Machine-learning estimates, not calculations

ML-estimated r2SCAN+rVV10 run on Fm-3m PmPo(100) on Pnna GeAsSe(001) (remark: this method failed a lab check: work of separation) finished: work of separation = 0.63 J/m²